A machine-learned model estimated all of the following values to approximate the stated functional; they are not calculations or measurements. Some random noise has been added.

With exchange and correlation described by estimated r2SCAN, the dopant segregation energy (best interface site relative to the semiconductor interior, negative if the interface is preferred) for interstitial H at the interface of Er on Si(110) (remark: an idealized interface) is about -2.58 eV.
This section concerns the Si-on-Ge substitution at the Ge(110) face beneath a layer of CaSi (remark: an idealized interface), whose dopant segregation energy (positive if the dopant prefers the semiconductor interior to every interface site) in estimated r2SCAN is 0.3 eV.
For the work of separation (relaxed separated slabs minus the joined interface, per unit area, with the impurity on its preferred side) for the Sb(0001)/tugarinovite-type WO2(111) stack with 6.4 atoms of S per square nanometre between the layers (remark: this method has passed no lab check, and failed one on pairs that react), the estimated r2SCAN+rVV10 value is 0.4 J/m².
Modelling the N_Si substitutional defect at the ScRh/Si(001) interface (remark: an idealized interface) with estimated r2SCAN, one finds that the interface segregation energy (lowest-energy interface site minus semiconductor bulk site) is about -3.0 eV.
Note on a single Co adatom adjacent to a single Sc atom replacing Te in monolayer MoTe2: pair dissociation energy (energy needed to split the neutral pair into isolated neutral defects) with estimated HSE06 is 1.43 eV.
For the binding energy (cost of moving the two defects far apart, all species neutral) for a single S interstitial adjacent to Ru at a site normally held by Ge in SiGe (F-43m), the estimated HSE06 value is about 1.15 eV.
Estimated HSE06 predicts the interstitial-to-cluster binding energy for Si (Fd-3m) containing Li at an interstitial site attached to a vacancy decorated with four Bi on adjacent substitutional sites (remark: all defects neutral) to be 0.8 eV.
The estimated HSE06 data give the incremental binding energy (separate cluster and interstitial minus the combined complex, all neutral) for an extra F atom between lattice sites trapped by the Sn3V cluster in Ge (Fd-3m) as 1.4 eV.
Question: For an interface between amorphous Si0.7Ge0.3O2 and Si(001) containing a single Fe interstitial (remark: an idealized interface; a learned potential made the glass), what is the segregation energy in estimated r2SCAN? Answer: 0.0 eV.
Result for an interstitial Ag atom and a single Se atom replacing Ge on neighbouring sites in SiGe, estimated HSE06 level, pairing energy (isolated neutral defects minus neutral pair, positive if bound): about 0.3 eV.
The bulk-to-interface segregation energy for an interface between Mg (hcp) and Si(001) containing an extra Au atom between lattice sites (remark: an idealized interface), according to estimated r2SCAN, is about -2.8 eV.
In estimated HSE06, the interstitial trapping energy (energy before capture minus energy after, neutral charge states throughout) associated with the defect in Ge made by adding a single Ru interstitial to the Sb4V cluster is 1.5 eV.
Estimated r2SCAN | H at an interstitial site at an interface site in the Sc3In (relaxed from COD 2310365)/Si(110) stack (remark: an idealized interface) | segregation energy per dopant atom | -1.8 eV
